Surrogate-model predictions

## β-Ga2O3 [C2/m], complex of Li at a Ga site and a vacant Ga site
estimated HSE06 results
complex binding energy, Li_Ga(0) + v_Ga(+1) → Li_Ga–v_Ga(+1): 1.32 eV

## alpha-Al2O3 [R-3c], Lu on Al's site next to interstitial Cr
ML-HSE06 results
defect-pair binding energy for Lu_Al(0) + Cr_i(+1) → Lu_Al–Cr_i(+1): 0.26 eV

## wurtzite AlN, substitutional Fe on the Al sublattice next to Ti at an Al site
surrogate HSE06 results
binding energy (attraction positive) for Fe_Al(-1) + Ti_Al(+1) → Fe_Al–Ti_Al(0): 0.85 eV

## h-BN [P63/mmc], B on N's site next to interstitial F
ML-predicted HSE06 results
complex binding energy, B_N(0) + F_i(0) → B_N–F_i(0): 3.16 eV